Estimates for ideal, clean interfaces

1. ScPt3(111) on top of TeO3(0001): surrogate r2SCAN+rVV10 (remark: this method failed a lab check: work of separation) work of separation 3.54 J m-2
2. TaO2(110) on top of W2B(211): surrogate r2SCAN+rVV10 work of separation 2.5 J m-2
3. BiAlO3(11-20) on top of GaO2H(100): surrogate r2SCAN+rVV10 work of separation 1.6 J m-2
4. Ta2Si(112) on top of Nb(100): surrogate r2SCAN+rVV10 work of separation 4.29 J m-2
5. HfB12(110) on top of LuRh2(110): surrogate r2SCAN+rVV10 work of separation 5.25 J m-2
6. TaSe3(001) on top of CuAu(101): surrogate r2SCAN+rVV10 work of separation 1.03 J m-2
7. HfSiO4(100) on top of TlErS2(0001): surrogate r2SCAN+rVV10 work of separation 0.24 J m-2
8. CuInSe2(110) on top of AlInAs2(100) [zincblende (110)]: surrogate r2SCAN+rVV10 work of separation 1.44 J m-2
9. InP(110) on top of ferroelectric orthorhombic ZrO2(110): surrogate r2SCAN+rVV10 work of separation 0.73 J m-2
10. Ir(110) on top of BeO(11-20): surrogate r2SCAN+rVV10 (remark: this method failed a lab check: work of separation) work of separation 1.11 J m-2
11. Ti(0001) on top of InN(10-10): surrogate r2SCAN+rVV10 (remark: this method failed a lab check: work of separation) work of separation 4.11 J m-2
12. MnO2(110) on top of SiC(110) (F-43m): surrogate r2SCAN+rVV10 work of separation 2.17 J m-2
13. Nb(100) on top of WSe2(0001): surrogate r2SCAN+rVV10 (remark: this method failed a lab check: work of separation) work of separation 1.34 J m-2
14. C2/m Sr2Ru3O10(100) on Pm-3m HfIr3(100): surrogate r2SCAN+rVV10 work of separation 2.93 J m-2
15. LaPt2(100) on top of ZrTe3(001): surrogate r2SCAN+rVV10 work of separation 1.59 J m-2
16. NdRhO3(100) on top of BeSe(100): surrogate r2SCAN+rVV10 work of separation 2 J m-2
17. P4/mmm MnPt(101) on P42/mnm TaO2(110): surrogate r2SCAN+rVV10 work of separation 1.64 J m-2
18. TiRe(100) on top of LuMg(100): surrogate r2SCAN+rVV10 work of separation 4.27 J m-2
19. YPt3(110) on top of Bi2O2Se(112): surrogate r2SCAN+rVV10 (remark: this method failed a lab check: work of separation) work of separation 2.13 J m-2
20. Cu(111) on top of NbRu(110): surrogate r2SCAN+rVV10 work of separation 3.95 J m-2
21. Y3Ge4(001) on top of Co2B(101): surrogate r2SCAN+rVV10 work of separation 3.21 J m-2
22. I-43d Y2C3(100) on Fm-3m LaS(100): surrogate r2SCAN+rVV10 work of separation 1.28 J m-2
23. Mo(110) on TiSi2(111) (C49 structure): surrogate r2SCAN+rVV10 (remark: this method has passed no lab check, and failed one on pairs that react) work of separation 4.24 J m-2
24. ScGe(001) on top of HoTl(110): surrogate r2SCAN+rVV10 work of separation 1.89 J m-2
25. Fd-3m YNi2(100) on Fm-3m NbC(100): surrogate r2SCAN+rVV10 work of separation 2.9 J m-2
26. Fm-3m ScAs(100) on I41/amd TaBO4(110): surrogate r2SCAN+rVV10 (remark: this method failed a lab check: work of separation) work of separation 0.74 J m-2
27. fcc Co(110) on top of BaSiF6(10-10): surrogate r2SCAN+rVV10 (remark: this method failed a lab check: work of separation) work of separation 0.32 J m-2
28. Pm-3n Nb3Pt(110) on R-3c IrF3(01-12): surrogate r2SCAN+rVV10 (remark: this method failed a lab check: work of separation) work of separation 3.4 J m-2
29. Ba2ZnN2(101) on top of RbTmS2(0001): surrogate r2SCAN+rVV10 work of separation 0.97 J m-2
30. Pm-3n V3Ge(111) on Fm-3m PtIn2(111): surrogate r2SCAN+rVV10 work of separation 2.69 J m-2
31. Hf3Ge2(110) on top of ZrS(001): surrogate r2SCAN+rVV10 work of separation 1.74 J m-2
32. Pt(111) on IrSi(011) (MnP structure): surrogate r2SCAN+rVV10 (remark: this method has passed no lab check, and failed one on pairs that react) work of separation 3.56 J m-2